Compound  Space group  Case  Functional  Remark  Result
As2 S3(10-13) surface  P3<sub>1</sub>, no. 144  -  ML-r2SCAN+rVV10  -  surface energy per unit area 0.24 J m⁻²
Rb5Hg2Te5  C2/m  (11-1) surface  ML-r2SCAN+rVV10  -  work function 3.84 eV
HfAl<sub>3</sub>/AlP(001)  -  -  ML-r²SCAN  -  areal energy density of the interface 1.14 J m⁻²
wurtz-stannite Cu<sub>2</sub>HgSiS<sub>4</sub>  -  Ni<sub>Cu</sub> defect  ML-r2SCAN with HSE06 band edges  further charges may be stable  trap level E<sub>t</sub> − E<sub>v</sub> (0/+) 0.75 eV